Q: What does ML-r²SCAN with HSE06 band edges give for the YRh/3C-SiC (001) interface (remark: this method failed a lab check)?
A: The n-type Schottky barrier height is 0.52 eV.

Task: estimate the ML-r²SCAN with HSE06 band edges result for interstitial Cu in Bi2CuO4 (I4/mmm) (in the growth that favours it most) (remark: further charges may be stable).
Answer: defect formation enthalpy with the Fermi energy at midgap 1.44 eV